ML-r2SCAN gives a-AlO0.072N0.952 (remark: a learned potential made the glass) a zero-frequency dielectric constant of 10.4.
ML-r2SCAN+U predicts that Cu2SiO4 (space group I-42d) has a ΔH_f of -1.72 eV per atom.
ML-r2SCAN predicts that the (100) cubic RuSe2 surface has an ionization energy of 5.14 eV.
ML-r2SCAN gives the tetraberyllium boride/cadmium telluride (110) metal-semiconductor junction a γ_int of 1.33 J/m^2.
ML-r2SCAN+U predicts that the (100) cubic CuMo2O4 surface (space group Fd-3m) has a surface energy per unit area of 1.21 J/m^2.
ML-r2SCAN+rVV10 with HSE06 band edges predicts that the trigonal CuScS2(11-20)/orthorhombic ScAlN2(010) [wurtzite (10-10)] heterojunction, fit 2 has a band offset VBM(CuScS2) − VBM(ScAlN2) of 1.07 eV.
ML-r2SCAN+rVV10 gives palladium(001) bonded to divanadium carbide (110) (remark: this method failed a lab check) a W_sep of 4.61 J/m^2.
ML-r2SCAN+rVV10 with HSE06 band edges gives Im-3m Ta(110) on Fd-3m Gd2Ti2O7(110) (remark: this method failed a lab check; 4f levels left out) a φ_Bn of 0.56 eV.
ML-r2SCAN predicts that amorphous 32.5Al2O3–51.7SiO2–15.9TiO2 (mol%) (remark: a learned potential made the glass) has a ΔE_form of -3.03 eV per atom.
ML-r2SCAN predicts that trigonal Ti3Cr3B2Pt2Rh6 (space group P312) has a predicted E_gap of 0.00 eV.
ML-HSE06 predicts that monoclinic MgSrS (space group P21/m) has a predicted E_gap of 0.00 eV.
ML-r2SCAN with HSE06 band edges gives ZrRuSi on BAs(001) (remark: this method failed a lab check) a φ_Bn of 1.16 eV.
ML-r2SCAN+rVV10 gives cubic RhCuAl2 (space group Fm-3m) a shear modulus G of 59 GPa.
ML-r2SCAN predicts that Sn solute in Pd at 550 K has a ΔG_seg at grain boundaries of -0.25 eV.
ML-r2SCAN predicts that orthorhombic SrZnF4 (space group Cmc21) has a high-frequency dielectric constant ε_∞ (r2SCAN) of 2.27.
ML-HSE06 predicts that orthorhombic RbSm2CuS4 (space group Cmcm) (remark: 4f levels left out) has a predicted E_gap of 1.83 eV.